Surrogate-model predictions

We ran estimated r2SCAN on the +2 state of C_int in In2O3 (bixbyite) and found that its kinetic barrier to long-range diffusion is 1.56 eV.
When Ru migration by the interstitial mechanism in BeO in P63mc (wurtzite, charge +2) is calculated with ML-HSE06, the energy barrier for diffusion (excluding formation) is 2.13 eV.
We ran ML-predicted HSE06 on vacancy-assisted Fe on C sites (with V_C) [0] in 4H-SiC and found that its hopping barrier for long-range diffusion is 4.63 eV.
We ran ML-predicted HSE06 on interstitially diffusing Mn with charge +3 in Al2O3 (θ-phase) and found that its diffusion barrier is 0.93 eV.
We ran surrogate r2SCAN on mobile interstitial Al with charge +1 in Cu2O in Pn-3m (cuprite) and found that its migration barrier is 0.88 eV.
We ran ML-predicted r2SCAN on the +4 state of Pt interstitial in Y2O3 in Ia-3 (bixbyite) and found that its migration barrier is 2 eV.
We ran ML-estimated HSE06 on Y in interstitial configuration, q = +3 in zinc-blende ZnTe and found that its long-range migration barrier is 1.37 eV.
We ran ML-estimated r2SCAN on P hopping via vacancies in TiO2 in P42/mnm (rutile, on O's site, paired with a vacancy of O, charge +1) and found that its migration enthalpy is 1.83 eV.
When Au in interstitial configuration with charge -1 in LiTaO3 (rhombohedral) is calculated with ML-r2SCAN, the migration barrier is 1.1 eV.
When B interstitial carrying total charge +1 in fluorite CaF2 is calculated with ML-HSE06, the long-range migration barrier is 0.99 eV.